Hf₂Ga/CdZnTe₂(001)
functional: ML-r2SCAN
energy per unit interface area: 0.33 J m-2

Al₄Zr₃In (I4/mmm)
functional: ML-r2SCAN
bulk modulus K: 107 GPa

bilayer CdBi2Te4
functional: ML-r2SCAN+rVV10
remark: this method failed a lab check
W_sep: 0.308 J m-2

KBaAlMoO₆ (I4mm)
functional: ML-r2SCAN
shear modulus: 83 GPa